According to ML-DFT (r2SCAN), a stack with a mixed oxide of holmium (75%) and aluminum (25%) between amorphous SiO2 and amorphous HfO2 (remark: a learned potential made the glass; this method failed a lab check; the HfO2 is largely crystalline) has a V_t shift of -0.263 V.
According to ML-DFT (r2SCAN), orthorhombic Ca2Zn4Au5 [Fmmm] has a predicted VBM–CBM gap of 0.00 eV.
At the ML-DFT (r2SCAN) level, Lu6PdSe3S2 [C2/m] shows a predicted VBM–CBM gap of 0.00 eV.
At the ML-DFT (r2SCAN) level, the (10-12) surface of Sc2Mg3Si3 [P63/mcm] shows a workfunction of 3.88 eV.